Machine-learning estimates, not calculations

ML-estimated r²SCAN+rVV10 predicts that a film of orthorhombic RuB$_{2}$(110) on cubic CaSe(100) (remark: this method failed a lab check: work of separation) has a W$_{sep}$ of 0.94 J m-2.
ML-estimated r²SCAN+rVV10 predicts that a film of α-Ta(110) on rhombohedral Zr$_{3}$O(0001) has a W$_{sep}$ of 4.6 J m-2.
ML-estimated r²SCAN+rVV10 gives a film of hexagonal WC(11-20) on PuBr3-type DyCl$_{3}$(021) (remark: this method failed a lab check: work of separation) a W$_{sep}$ of 0.93 J m-2.
ML-estimated r²SCAN+rVV10 predicts that a film of monoclinic InNbO$_{4}$(110) on half-Heusler TaRuSb(110) has a W$_{sep}$ of 1.7 J m-2.
ML-estimated r²SCAN+rVV10 gives a film of cubic Ca(110) on tetragonal NbP(001) a W$_{sep}$ of 2.34 J m-2.
ML-estimated r²SCAN+rVV10 gives a film of cubic Mo$_{3}$Si(110) on full-Heusler Co$_{2}$FeAl(110) a W$_{sep}$ of 4.54 J m-2.
ML-estimated r²SCAN+rVV10 gives a film of hexagonal Ho(10-10) on orthorhombic IrSi(011) a W$_{sep}$ of 4.11 J m-2.
ML-estimated r²SCAN+rVV10 predicts that a film of tetragonal CoPt(001) on tetragonal Ba$_{2}$Nb$_{5}$O$_{9}$(001) has a W$_{sep}$ of 1.95 J m-2.